Surrogate-model predictions

germanium, nearest-neighbour pair of one Zn atom in place of a host Ge atom and a single C interstitial | ML-estimated HSE06 | binding energy in the neutral charge state 1.55 eV
polar orthorhombic HfO2, Re-on-Hf substitution as a nearest neighbour of one F atom in place of a host O atom | ML-predicted HSE06 | fixed-charge binding energy for F_O(+1) + Re_Hf(-3) → F_O–Re_Hf(-2) 0.83 eV
wurtzite AlN (P63mc), Sn at a site normally held by Al next to Ti substituting for Al | estimated HSE06 | energy gain upon Sn_Al(+1) + Ti_Al(+1) → Sn_Al–Ti_Al(+2) -0.53 eV
4H-SiC, aluminum atom occupying a silicon site paired with zinc replacing a carbon atom | surrogate HSE06 | binding energy with the Fermi level at the valence band's top 1.44 eV